Rough figures, taken from calculations and perturbed at random

Crystal; Case; Theory; (0/−1) charge transition level above the VBM [eV]
α-aluminum(III) oxide; lanthanum substitutional on aluminum next to a zirconium substitutional on aluminum; approximate DFT-HSE06; 7.07